compound  space group  functional  volume [Å³/atom]
tetragonal Hf₂RhPd intermetallic  P4/mmm  ML-DFT (r2SCAN)  17.5
trigonal Zr₁₂Sc₅Nb₅ intermetallic  P3̄c1  ML-r2SCAN+rVV10  22.0
hexagonal Rb₅Au₃Hf₄O₁₂ (rubidium gold hafnium oxide)  P6̄2m  ML-DFT (r2SCAN)  17.2
tetragonal SrAgAl₃ intermetallic  I4mm  ML-DFT (r2SCAN)  21.8